Estimates, from a fitted model

Table. ML-estimated incompressibility [gigapascals].
FeSe3: 49.4
Lu2CrGaO6: 198
Na0.12Ni0.88O: 172
V0.1Ni0.9: 200
Ba2Y(NiO2)4: 124
GdS2 (space group Fd-3m): 86
Ba0.98Cu0.02CaC2O6: 60
LaSmO3: 136
hafnium(II) oxide: 226
La3Zn2O7: 126
Eu4PtO8: 160
SrB: 37.5
YTaSO6: 86
Tl2CrAgO3: 38.9
Cs3SiC4O16: 21.6
TiN0.5626C0.4074: 271
Al0.4851Fe0.0539Ta3O4: 242
Ba(RuAs3)4: 128
CuNdOSe: 87
LuPSe4: 33.5
LaAl0.42Ni4.58: 134
Ti0.8313C0.1467Nb0.1Sn0.922: 119
ZrH9C6SCl10: 8.3
NbAl: 152